ML estimates for possibly hypothetical materials (not first-principles results).

Within ML-r2SCAN+rVV10 and r2SCAN, Ba2CaBi2 (Cmc21) is found to have a (e_31,f²/ε)_max of 1.34 GPa. Within ML-DFT-r2SCAN, KSmP2Se6 (P21) is found to have a (e_31,f²/ε)_max of 0.25 GPa. Within ML-DFT-r2SCAN, LaHoGe2O7 (C2) is found to have a (e_31,f²/ε)_max of 11.88 GPa. Within ML-DFT-r2SCAN, monoclinic In1 O6 Yb3 (Cm, #8) is found to have a (e_31,f²/ε)_max of 0.90 GPa. Within ML-DFT-r2SCAN, triclinic Al2 O5 Pb2 (P1, #1) is found to have a (e_31,f²/ε)_max of 5.11 GPa. Within ML-r2SCAN+rVV10 and r2SCAN, Bi2Se2S (R3m) is found to have a (e_31,f²/ε)_max of 0.55 GPa. ZnAl2SSe3 (P1) was studied in ML-r2SCAN+rVV10 and r2SCAN, where its (e_31,f²/ε)_max equals 0.23 GPa. cubic O7 Te1 Zn4 (F-43m, #216) was studied in ML-DFT-r2SCAN, where its (e_31,f²/ε)_max equals 2.85 GPa. Within ML-r2SCAN+U and HSE06, triclinic ordered Mg0.5Zn0.5TeO4 (P1, #1) is found to have a (e_31,f²/ε)_max of 4.58 GPa. tetragonal Ag4 Se4 Ti1 (I-42m, #121) was studied in ML-r2SCAN+rVV10 and r2SCAN, where its (e_31,f²/ε)_max equals 2.12 GPa. orthorhombic tellurium(VI) oxide (Aea2, #41) was studied in ML-r2SCAN+rVV10 and r2SCAN, where its (e_31,f²/ε)_max equals 2.79 GPa. Within ML-DFT-r2SCAN, monoclinic chromic anhydride (Pc, #7) is found to have a (e_31,f²/ε)_max of 4.60 GPa. Within ML-r2SCAN+rVV10 and r2SCAN, monoclinic Mg1 Se11 Si3 (P2_1, #4) is found to have a (e_31,f²/ε)_max of 0.25 GPa. Ag3CrSbO7 (I4mm) was studied in ML-r2SCAN+U and HSE06, where its (e_31,f²/ε)_max equals 1.40 GPa. trigonal Po4 Rb4 Ti1 (P31m, #157) was studied in ML-r2SCAN+rVV10 and r2SCAN, where its (e_31,f²/ε)_max equals 0.57 GPa. monoclinic As1 O4 Ti1 (Cm, #8) was studied in ML-DFT-r2SCAN, where its (e_31,f²/ε)_max equals 3.05 GPa. Within ML-DFT-r2SCAN, orthorhombic selenium(VI) oxide (Pna2_1, #33) is found to have a (e_31,f²/ε)_max of 1.81 GPa. Within ML-r2SCAN+rVV10 and r2SCAN, CdInPSe (R3m) is found to have a (e_31,f²/ε)_max of 0.25 GPa. Within ML-DFT-r2SCAN, monoclinic Cd1 Ga1 In1 S2 Se2 (C2, #5) is found to have a (e_31,f²/ε)_max of 0.96 GPa. Within ML-DFT-r2SCAN, rhombohedral Ca1 O12 S3 Zr1 (R3c, #161) is found to have a (e_31,f²/ε)_max of 0.26 GPa. orthorhombic Ag2 Cs2 Hf1 Te4 (C222, #21) was studied in ML-r2SCAN+rVV10 and r2SCAN, where its (e_31,f²/ε)_max equals 0.14 GPa. Within ML-r2SCAN and HSE06, MgSnTe2O7 (Ama2) is found to have a (e_31,f²/ε)_max of 3.23 GPa. Within ML-r2SCAN+rVV10 and r2SCAN, triclinic Li2 S1 Se3 Si1 Sr1 (P1, #1) is found to have a (e_31,f²/ε)_max of 1.60 GPa. Within ML-r2SCAN+rVV10 and r2SCAN, Ca2ZnSb2 (Cmc21) is found to have a (e_31,f²/ε)_max of 12.15 GPa.